ML estimates for materials that may not exist (not calculations)

We ran ML-r²SCAN on orthorhombic Zr2PtSi (space group Amm2, orthorhombic) and found that its lowest plasmon is 16.8 eV.

When CoZnAlSi (space group Pmmm) is calculated with ML-r²SCAN, the elastic constant (C12) is 110 GPa.

When substitutional antimony on the tin site (Sb_Sn) in orthorhombic BaZnSnS4 (space group Fdd2, orthorhombic) is calculated with ML-r2SCAN+rVV10 with HSE06 band edges (remark: further charges may be stable), the transition level below conduction band (+1/0) is 1.53 eV.

When tetragonal Cs2RbMn2Cl7 (space group I4/mmm, tetragonal) is calculated with ML-r2SCAN+U+rVV10, the hole mass (in the ab plane) is 7.5 m_e.

When Hf14RhGa (space group Amm2) is calculated with ML-r²SCAN, the resistivity times mean free path along worst axis is 34.4 ×10⁻¹⁶ Ω m².

When orthorhombic Ca2VN3 (space group Cmc2_1, orthorhombic) is calculated with ML-r²SCAN, the vibrational free energy (298 K) is 46 meV/atom.

When monoclinic NaSb3O8 (space group C2/m, monoclinic) is calculated with ML-r2SCAN shifted to the HSE06 gap, the onset of direct absorption at 1 per μm is 3.71 eV.

When tetragonal BaMg9Zn2 (space group I4_1/amd, tetragonal) is calculated with ML-r²SCAN, the permittivity at 633 nm (ε2) is 21.6.

We ran ML-r²SCAN on Ca4HfAlNi3Rh4 (space group F-43m) and found that its cohesive energy is 4.60 eV/atom.

When triclinic Rb2Hf3ZrCO7 (space group P1, triclinic) is calculated with ML-r²SCAN, the Debye temperature of the mean phonon frequency is 616 K.

When cubic YScZnGa (space group F-43m, cubic) is calculated with ML-r²SCAN, the universal anisotropy index is 0.90.

When triclinic BaB6O4(PO4)4 (space group P-1, triclinic) is calculated with ML-r²SCAN, the hole Frohlich coupling is 10.4.

When Sr2ZnBiP (space group P21/m) is calculated with ML-r2SCAN+rVV10, the elastic constant (C33) is 54 GPa.

When a (114)-oriented tetragonal LaRhAg2 surface (space group I4/mmm, tetragonal) is calculated with ML-r²SCAN, the tensile surface stress averaged over directions is 1.37 N/m.

When YZn4In8 (space group I4/mmm) is calculated with ML-r2SCAN+rVV10, the density is 7.53 g/cm³.

When rhombohedral RbBrCl2 (space group R-3m, rhombohedral) is calculated with ML-r2SCAN + spin-orbit coupling, the valence spin splitting is 0.00 meV.